Estimates, from a fitted model

# ML-estimated bandgap [eV]; ML-estimated zero-frequency dielectric constant; ML-estimated Debye temperature [K]; ML-estimated Young's modulus [GPa]
Ho3InS6, 2.1, 16.0, 269, 83
La2PtO2, 1.1, 23.0, 266, 110
Co0.05Fe2.52Al0.22O4, 2.2, 19.7, 572, 191
C22H12S1.97Se0.03, 2.2, 4.17, 264, 12.3
Na2AgSbSe3, 1.7, 17.8, 174, 28.6
RbErSe2O6, 4.8, 8.3, 247, 45.0
NaI0.3Br0.7 (space group Fm-3m), 6.0, 6.5, 195, 25.6
PbBi0.25Sb1.75Te4, 0.23, 241, 164, 51
Cs2CdGe3Te8, 1.1, 10.9, 130, 22.0
B3P, 2.9, 8.6, 1052, 364
Zn0.97Se0.03O, 3.2, 8.5, 422, 115
Ag2NiTiO4 (space group P2/m), 2.2, 14.6, 317, 101
MgTb3.88Tm0.12NiO8, 3.3, 18.1, 435, 195
Li2Co3(SO3)4 (space group P-1), 3.8, 7.1, 392, 67
AgSbBaSe3, 1.6, 20.5, 177, 43.3
TlIn0.6Al0.4Se2, 1.6, 24.1, 158, 36.7